ML-HSE06 + SOC predicts that an AlAs0.3125Sb0.6875/In0.5625Al0.4375As0.625P0.375 heterostructure, strained to InP (110) (remark: this method failed a lab check) has a conduction band discontinuity ΔE_c (positive if higher in the second layer) of -0.25 eV.
ML-r²SCAN+D3 gives non-crystalline Ga12Sb7Se57Te24 (remark: a learned potential made the glass) a formation energy per atom of -0.14 eV atom⁻¹.
ML-r²SCAN+rVV10 gives Au2Ca3CuSb3Se9 (P21/c) a hole mass of 1.24 m₀.
ML-RPBE predicts that MnN4Si2(0001) (R-3m) has a N adsorption energy (RPBE) of 3.42 eV.
an ML model of a dielectric-dependent hybrid + SOC gives a β-In0.25Ga1.75O3/β-Al0.75In0.5Ga0.75O3 heterostructure, strained to β-In0.5Ga1.5O3 (010) (remark: this method failed a lab check) a conduction band discontinuity ΔE_c (positive if higher in the second layer) of 0.28 eV.
ML-r²SCAN with HSE06 band edges gives V3Ge on AlGaN2(000-1) (remark: this method failed a lab check) an n-type Schottky barrier height of 1.82 eV.
ML-r2SCAN gives BaO3Sr2 (Cmce) a G-modulus of 45.7 GPa.
ML-r²SCAN+rVV10 gives PdVTe6 (P-1) a formation energy from the elements of -0.22 eV atom⁻¹.
an ML model of a learned potential gives amorphous Si60Al36Y4 oxynitride with 33% N a mass per unit volume of 2.85 g/cc.
ML-r²SCAN with hybrid band edges gives the GaN/Al0.5Ca0.5O0.91N0.23 interface (remark: a learned potential made the glass; this method failed a lab check) a CBO (insulator relative to the semiconductor) of 1.46 eV.
ML-r2SCAN predicts that O16Sr7V(100) (Cm) has a surface formation energy of 0.45 J/m^2.
ML-r²SCAN+rVV10 gives non-crystalline Ge21S63Se16 (remark: a learned potential made the glass) a density (d) of 2.79 g/cc.